Approximate values from a learned model for materials that may not exist (not first-principles results):

Calculations on Cs$_{2}$BaGeTeS$_{3}$ (Cm) with ML-r²SCAN shifted to the HSE06 gap yield an estimated energy difference ΔE (absorption onset minus band gap) of 0.426 eV.

With ML-r²SCAN shifted to the HSE06 gap, we obtain for Cu$_{4}$Ta$_{2}$O$_{9}$ (C2/c) an estimated energy difference ΔE (absorption onset minus band gap) of 0.067 eV.

With ML-r²SCAN+rVV10 shifted to the HSE06 gap, we obtain for Rb2KAgH4 (Cmcm) an estimated energy difference ΔE (absorption onset minus band gap) of 0.106 eV.

With ML-r²SCAN+rVV10 shifted to the HSE06 gap, we obtain for RbCdScSe$_{3}$ (Cmcm) an estimated energy difference ΔE (absorption onset minus band gap) of 0.135 eV.

Calculations on PbTiAt6 (P-31m) with ML-r²SCAN+U+rVV10 shifted to the HSE06 gap yield an estimated energy difference ΔE (absorption onset minus band gap) of 0.169 eV.

With ML-r²SCAN shifted to the HSE06 gap, we obtain for Li2MoNpF8 (I-4) an estimated energy difference ΔE (absorption onset minus band gap) of 0.088 eV.

Calculations on Sr$_{2}$ZrPoO$_{6}$ (Fm$\bar{3}$m) with ML-r²SCAN shifted to the HSE06 gap yield an estimated energy difference ΔE (absorption onset minus band gap) of 0.164 eV.

With ML-r²SCAN shifted to the HSE06 gap, we obtain for C$_{8}$Br$_{3}$Cl$_{21}$ (Fm$\bar{3}$m) an estimated energy difference ΔE (absorption onset minus band gap) of 0.164 eV.

With ML-r²SCAN+U shifted to the HSE06 gap, we obtain for Ba$_{2}$Mn$_{2}$AlF$_{11}$ (P3$_{2}$) an estimated energy difference ΔE (absorption onset minus band gap) of 1.243 eV.

Calculations on V$_{3}$SeCl$_{7}$ (Cm) with ML-r²SCAN+U+rVV10 shifted to the HSE06 gap yield an estimated energy difference ΔE (absorption onset minus band gap) of 0.059 eV.

With ML-r²SCAN+rVV10 shifted to the HSE06 gap, we obtain for Ba$_{4}$Ca$_{6}$Al$_{3}$Bi$_{3}$Pb$_{2}$S$_{3}$ (P2$_{1}$) an estimated energy difference ΔE (absorption onset minus band gap) of 0.298 eV.

Calculations on PrLa₃Li₈Cs₄I₂₄ (P1̄) with ML-r²SCAN+rVV10 shifted to the HSE06 gap (remark: 4f levels left out) yield an estimated energy difference ΔE (absorption onset minus band gap) of 0.136 eV.

With ML-r²SCAN+rVV10 shifted to the HSE06 gap, we obtain for Cs9Rb3Te4F4 (Pm-3m) an estimated energy difference ΔE (absorption onset minus band gap) of 0.134 eV.

Calculations on GaYO$_{2}$(O$_{2}$) (Cm) with ML-r²SCAN shifted to the HSE06 gap yield an estimated energy difference ΔE (absorption onset minus band gap) of 0.219 eV.

Calculations on LiGa(PO4)F (P-1) with ML-r²SCAN+rVV10 shifted to the HSE06 gap yield an estimated energy difference ΔE (absorption onset minus band gap) of 0.843 eV.

Calculations on Sr3CdON2 (P4/mmm) with ML-r²SCAN shifted to the HSE06 gap yield an estimated energy difference ΔE (absorption onset minus band gap) of 0.578 eV.